These calculated values have been blurred a little, so none is exact

We ran approximate HSE06 on Sc substituting for Ga next to As substituting for N (ScGa–AsN) in wurtzite gallium(III) nitride (space group P63mc) and found that its complex binding energy for neutral pair from neutral constituents (> 0 is attractive) is -0.3 eV. We ran approximate HSE06 on the F interstitial next to C substituting for O (F_i–C_O) in baddeleyite-type hafnia (remark: C_O–F_i(+1) can rearrange into a lower defect; C_O–F_i can rearrange into a lower defect; F_i can rearrange into a lower defect) and found that its complex binding energy for (C_O-F_i)^+1 from C_O^+2 + F_i^-1 (> 0 is attractive) is 2.49 eV. We ran approximate HSE06 on La on Sr's site next to Mg on Ti's site in tetragonal SrTiO3 (space group I4/mcm) (remark: sensitive to the host's soft mode; the perfect host can distort, which the reference lacks) and found that its complex binding energy for Fermi energy at the conduction band edge (> 0 is attractive) is 0.42 eV. We ran approximate HSE06 on Te substituting for As next to antisite As on the Ga sublattice (TeAs–AsGa) in zinc-blende gallium(III) arsenide and found that its complex binding energy for (As_Ga-Te_As)^+1 from As_Ga^0 + Te_As^+1 (> 0 is attractive) is 0.37 eV. When Zn substituting for In next to Zn substituting for In (ZnIn–ZnIn) in cubic indium(III) phosphide (space group F-43m) is calculated with approximate HSE06 (remark: the host may rearrange around Zn_In–Zn_In(0)), the complex binding energy for (Zn_In-Zn_In)^0 from Zn_In^-1 + Zn_In^-1 + 2 h⁺ (> 0 is attractive) is 0.17 eV. When Si substituting for Ga next to Fe substituting for Ga (SiGa–FeGa) in beta-gallium(III) oxide (space group C2/m) is calculated with approximate HSE06, the complex binding energy for Fermi energy at the conduction band edge (> 0 is attractive) is 0.2 eV. We ran approximate HSE06 on P on Si's site next to interstitial H in 3C-SiC (space group F-43m) and found that its complex binding energy for Fermi energy at the valence band edge (> 0 is attractive) is -0.38 eV. We ran approximate HSE06 on La substituting for Zr next to F substituting for O (LaZr–FO) in monoclinic zirconium dioxide (space group P21/c) and found that its complex binding energy for (F_O-La_Zr)^0 from F_O^+1 + La_Zr^-1 (> 0 is attractive) is 0.57 eV. When interstitial O next to interstitial O (O_i–O_i) in IGZO (InGaZnO4) (space group P2/m) (ordered alloy) is calculated with approximate HSE06, the complex binding energy for (O_i-O_i)^-2 from O_i^-2 + O_i^0 (> 0 is attractive) is 0.33 eV. We ran approximate HSE06 on Hf substituting for Y next to Hf substituting for Y (HfY–HfY) in cubic yttria (space group Ia-3) and found that its complex binding energy for neutral pair from neutral constituents (> 0 is attractive) is -0.17 eV. When the Na interstitial next to Hf substituting for Si (Na_i–Hf_Si) in alpha-quartz silicon dioxide is calculated with approximate HSE06, the complex binding energy for Fermi energy at the valence band edge (> 0 is attractive) is 0.5 eV. When the Cu interstitial next to substitutional C (Cu_i–C_Si) in diamond cubic silicon (space group Fd-3m) is calculated with approximate HSE06 (remark: C_Si–Cu_i(0) is lower with its parts further apart), the complex binding energy for neutral pair from neutral constituents (> 0 is attractive) is -0.72 eV. When Si substituting for Al next to Cl substituting for O (SiAl–ClO) in alpha-aluminum oxide is calculated with approximate HSE06, the complex binding energy for Fermi energy at mid-gap (> 0 is attractive) is -0.1 eV. We ran approximate HSE06 on Al substituting for Si next to Al substituting for Si (AlSi–AlSi) in sinoite (disilicon dinitride oxide) and found that its complex binding energy for Fermi energy at the valence band edge (> 0 is attractive) is -0.27 eV. When P on C's site next to a vacancy of C in C (space group Fd-3m) is calculated with approximate HSE06, the complex binding energy for Fermi energy at the valence band edge (> 0 is attractive) is 2.76 eV. We ran approximate HSE06 on Y substituting for Ge next to Si substituting for Ge (YGe–SiGe) in α-quartz germania (remark: Si_Ge–Y_Ge can rearrange into a lower defect; the host may rearrange around Si_Ge–Y_Ge(+1); Y_Ge can rearrange into a lower defect; the host may rearrange around Y_Ge(+1)) and found that its complex binding energy for (Si_Ge-Y_Ge)^+1 from Si_Ge^0 + Y_Ge^+1 (> 0 is attractive) is 0.01 eV.